Crystal, Space group, System, Method, Remark, Result
Ca4As2O, I4/mmm, -, ML-r2SCAN, without LO-TO splitting, highest-frequency Γ mode without LO–TO splitting 416 cm⁻¹
P, Cmce, C_P, ML-HSE06, further charges may be stable, acceptor level (−/0) above E_v 0.03 eV
Ta2AlC on BeTe(001), -, -, ML-r2SCAN, -, interface energy per unit area 1.01 J/m2
V3B2/BeTe(110) interface, -, -, ML-r²SCAN with HSE06 band edges, this method failed a lab check, Schottky barrier Φ_n 1.44 eV
C30H38O6, P-1, -, ML-r²SCAN+rVV10, -, effective mass (holes) 10.7 m_e
crystalline NbTaN2/HfO2 gate stack, -, -, ML-r2SCAN, a learned potential made the glass; this method failed a lab check, metal gate effective work function 4.49 eV
hexagonal WN(10-12)/corundum-type Mg4Nb2O9(0001) interface, -, -, ML-r²SCAN+rVV10 with HSE06 band edges, this method failed a lab check, Schottky barrier Φ_n 0.69 eV
"interface of HgxCd1−xTe (x = 0.625) with MgS1−xTex (x = 0.875), coherently strained to (001)-oriented MgTe", -, -, ML-HSE06 + spin-orbit coupling, this method failed a lab check, conduction band offset ΔE_c (positive if lower in the first layer) 1.61 eV
copper magnesium indium selenide CuMg2InSe4, Cm, V_Se, ML-HSE06, further charges may be stable, acceptor level (−/0) above E_v 1.34 eV
BaAu2Se2, I41/amd, Ba on Se's site, ML-HSE06, further charges may be stable, acceptor level (−/0) above E_v 1.98 eV
KScPbO4, P-1, -, "ML-r²SCAN, quasi-harmonic to first order", -, average linear CTE at 300 K (r2SCAN) 11.5 ppm/K
Fe2O(BO3), Pmc21, "Fe/B site exchange, charge: 0", ML-r²SCAN+U, -, energy cost of swapping two nearby atoms 2.12 eV
Ag2ZnGeSe2S2, Pmn21, -, ML-r2SCAN, -, formation energy -0.43 eV/atom
hafnium manganese carbide HfMn2C4, Immm, (101)-oriented surface, ML-r2SCAN, -, γ_surf 1.74 J/m2
"interface of InAs with In0.5Al0.4375Ga0.0625As0.4375Sb0.5625, coherently strained to (110)-oriented InAs", -, -, ML-HSE06 + spin-orbit coupling, this method failed a lab check, conduction band offset ΔE_c (positive if lower in the first layer) 0.88 eV
Al5Si4C4N5, Cmc21, -, ML-r2SCAN, -, effective mass (holes) 1.16 m_e
Ag, Fm-3m, dilute Se solute, ML-r2SCAN, -, heat of solution with respect to the pure elemental solute 0.14 eV
omega-Hf, -, isolated Bi solute atom, ML-r2SCAN, -, heat of solution with respect to the pure elemental solute -0.14 eV
BaTeS3, P21/m, "(010)-oriented surface, from the bulk band edges", ML-HSE06, -, ionization potential 5.71 eV
arsenopyrite-type RhSb2, -, "H_i, in the growth regime where the defect forms most readily", ML-r²SCAN with HSE06 band edges, further charges may be stable, defect formation enthalpy with the Fermi energy at midgap 1.39 eV
zinc neodymium aluminum oxide ZnNdAlO4, Cmcm, (010)-oriented surface, an ML model of the study of adsorption in HSE06 (starting from r²SCAN's structures), -, OH adsorption energy (HSE06) 1.35 eV
Sr2ZrTi(BO3)4, R-3, -, ML-r2SCAN, -, CBM effective mass 8.2 m_e
MgB3N3Se, P-3, Ni_Mg, ML-HSE06, further charges may be stable, acceptor level (−/0) above E_v 2.77 eV
lutetium yttrium oxide Lu5Y11O24, P1, "Y/Lu site exchange, charge: 0", ML-r2SCAN, -, energy cost of swapping two nearby atoms -0.13 eV
F-43m ErAuSn(110) on P4/mmm FePt(101), -, -, ML-r²SCAN+rVV10, this method failed a lab check, work per unit area to separate the interface into two free surfaces 3.05 J/m2
PdTe2/ZnS(001) interface, -, -, ML-r²SCAN with HSE06 band edges, this method failed a lab check, Schottky barrier Φ_n 1.97 eV
glassy Hf29.5Al6.3Zr1.5O45.1N17.6, -, -, ML-r²SCAN+rVV10, a learned potential made the glass, mass per unit volume 8.85 g cm⁻³
Fm-3m Co2FeAl(110) on I-42d ZnSiAs2(100), -, -, ML-r²SCAN+rVV10 with HSE06 band edges, this method failed a lab check, Schottky barrier Φ_n 1.26 eV
Cu3NO4, I-42m, -, ML-HSE06, -, estimated energy gap 0.29 eV
niobium gallium carbide Nb2Ga2C3, P-3, "Ga/Nb site exchange, charge: 0", ML-r2SCAN, -, energy cost of swapping two nearby atoms 3.09 eV
"cubic IrP3(100)/tetragonal ZrO2(101) heterojunction, coincidence cell 2", -, -, ML-r²SCAN+rVV10 with HSE06 band edges, -, valence band offset ΔE_v (positive if lower in the substrate) 4.26 eV
glassy GeTeSe (atomic ratio Ge:Te:Se = 26:15:59), -, -, ML-r2SCAN, a learned potential made the glass, static k value 9.9